# Learned estimates of DFT results for possibly hypothetical materials (not first-principles results)

With ML-r²SCAN+rVV10, we obtain for the (100) surface of C7H4BrNO3 in P21/c an ionization potential of 6.0 eV.

Calculations on Cr2Tm2C in No. 164 with ML-GGA-PBEsol yield a shear modulus of 46 GPa.

With ML-r²SCAN, we obtain for CaZnB20O32 in Imma a bulk modulus of 83 GPa.

With ML-r²SCAN+rVV10, we obtain for non-crystalline HfO2-Ta2O5-BaO (molar ratio 64.6:26.6:8.9) (remark: a learned potential made the glass) a formation energy of -3.4 eV/atom.

With ML-r²SCANh, we obtain for BaGa2SiSe6 in No. 1 a static dielectric constant of 13.

Calculations on Na2HfTe3 in No. 12 with ML-r²SCAN yield a formation energy of -1.1 eV/atom.

With ML-r²SCAN+rVV10 with HSE06 band edges, we obtain for Pnnm CrB4(001) on I-42d ZnSnSb2(100), fit 2 (remark: this method failed a lab check) an electron barrier of 0.4 eV.

With ML-r²SCAN, we obtain for C13H12O2S2 in No. 4 a mean linear thermal expansion at 300 K of 23 ppm/K.

With ML-r²SCAN+rVV10 with HSE06 band edges, we obtain for a CoGa3(100) [P4_2/mnm] contact to BAs(110) [F-43m] (remark: this method failed a lab check) an electron barrier of 1.5 eV.

With ML-r²SCANh, we obtain for Sr2Ga2Si3SnO13 in No. 6 (remark: without LO-TO splitting) a highest zone-center phonon of 1076 cm-1.

Calculations on vanadium on the indium site in In4GeS4 in No. 205 with an ML model of the study of a defect (r²SCAN, against HSE06's band edges, with one trapped carrier's self-interaction removed) (remark: further charges may be stable) yield a defect's formation energy in mid-gap, under the growth that favours it of 1.5 eV.

With ML-HSE06, we obtain for ZnTe5P4Se12(13-1) in No. 14 (from the bulk band edges) an ionization potential of 5.8 eV.